Estimated by a model fitted to DFT

Crystal; Method; Remark; Result
monoclinic Ba2ZnO3(001) covered by tetragonal Ba4As2O(001); ML-predicted r2SCAN+rVV10; -; work of separation per unit area 1 J m-2
CuZn(110) bonded to NbN(110); ML-predicted r2SCAN+rVV10; this method has passed no lab check, and failed one on pairs that react; interface separation energy 2.7 J m-2
orthorhombic ThSe2(001) covered by cubic LuPd(110); ML-predicted r2SCAN+rVV10; this method failed a lab check: work of separation; work of separation per unit area 1.59 J m-2
cubic V3Sn(100) covered by cubic TaN(100); ML-predicted r2SCAN+rVV10; -; work of separation per unit area 3.29 J m-2
orthorhombic Sr2PdO3(001) covered by cubic Ge(110); ML-predicted r2SCAN+rVV10; -; work of separation per unit area 0.59 J m-2
C2/m CoGe(001) on Pmmn CuTe(001); ML-predicted r2SCAN+rVV10; -; work of separation per unit area 1.26 J m-2
rhombohedral LaCuO2(01-12) covered by cubic RbI(100); ML-predicted r2SCAN+rVV10; -; work of separation per unit area 0.37 J m-2
Rh(001) bonded to Ni2B(101); ML-predicted r2SCAN+rVV10; this method has passed no lab check, and failed one on pairs that react; interface separation energy 4.61 J m-2